formula	functional	smallest cross-interface atomic separation [Å]
tetragonal Ti4O5 (100) on top of rhombohedral MoS2 (0001)	ML-r²SCAN+rVV10	2.46
tetragonal CrO2 (100) on top of tetragonal CdZnTe2 (112) [zincblende (110)]	ML-r²SCAN+rVV10	1.98